Ag(001) on CeO2(110) (fluorite structure) / ML-r2SCAN+rVV10 / interface spacing 2.40 angstrom